tetragonal Y5Cd2Bi in #140; ML-DFT (r2SCAN); bulk modulus B 56 GPa
amorphous Zn48Ge27Fe25 oxide; ML-r2SCAN+rVV10 (remark: a learned potential made the glass); E-modulus 85 GPa
HfRh on AlP(110); ML-DFT (r2SCAN); specific interfacial energy 0.46 J m⁻²
triclinic Ag2SbAsH6F6 in #2; ML-G0W0 with spin-orbit coupling; estimated bandgap 4.77 eV